Estimates from a network trained on simulations for real and hypothetical materials (not first-principles results):

ML-r²SCAN run on CuPt2Ti(100) (Pmmn) finished: surface energy = 1.88 J/m²
ML-r²SCAN+rVV10 run on melt-quenched amorphous Pb0.91Nb0.09Ox (remark: a learned potential made the glass) finished: Young's modulus = 30.5 GPa
ML-r²SCAN run on MnBiAsO (P4/nmm) finished: plasma frequency = 3.70 eV
ML-r²SCAN with HSE06 band edges run on V/N-terminated diamond(110) contact (remark: this method failed a lab check) finished: electron barrier = 2.67 eV
ML-r²SCAN run on C20H18N2O2S2 (P-1) finished: electronic permittivity by r2SCAN = 3.15
ML-r²SCAN+rVV10 run on melt-quenched amorphous Te0.74As0.16Ge0.1 (remark: a learned potential made the glass) finished: formation energy = 0.11 eV/atom
ML-r²SCAN+rVV10 run on C8H20F4O4Se (P21) finished: electron effective mass = 6.9 electron masses
ML-r²SCAN with HSE06 band edges run on CaBi2Se4 (Fddd), V on Bi's site (remark: further charges may be stable) finished: transition level above valence band (+1/0) = 0.36 eV
ML-r²SCAN run on Zn2Sr6Na3BrO12 (Pnma) finished: hole mass = 4.8 m_e
ML-r²SCAN run on Au2Na2CS5 (P21) finished: static dielectric constant = 7.9
ML-r²SCAN+rVV10 with HSE06 band edges run on PdHg(110) (P4/mmm) deposited on BaSnO3(100) (Pm-3m) (remark: this method failed a lab check) finished: electron barrier = 0.10 eV
ML-r²SCAN run on Ti4Ir3Cu (Fmmm) finished: estimated band gap = 0.00 eV
ML-r²SCAN+U and HSE06 run on ZnCu3F8 (Cm) finished: static dielectric constant = 6.16
ML-r²SCAN+rVV10 run on monolayer MoSSe (Se side down) on ZrSiTe finished: unrelaxed work of separation = 0.29 J/m²
ML-r²SCAN+rVV10 run on melt-quenched amorphous Te0.62Se0.27Ge0.11 (remark: a learned potential made the glass) finished: formation energy = 0.04 eV/atom
ML-HSE06 with spin–orbit coupling run on GaAs0.625Sb0.375–In0.3125Al0.6875P heterointerface on GaAs(001) (remark: this method failed a lab check) finished: hole barrier from the first layer into the second = 1.37 eV